{"compound": "Mn₃CoB₂", "space_group": "Fmm2", "method": "ML-r²SCAN", "bulk modulus [GPa]": 195}
{"compound": "BaCu₄S₃ (011) covered by Bi₄Te₃ (10-14)", "method": "ML-r2SCAN+rVV10 with HSE06 band edges", "valence offset (film less substrate) [eV]": 0.40}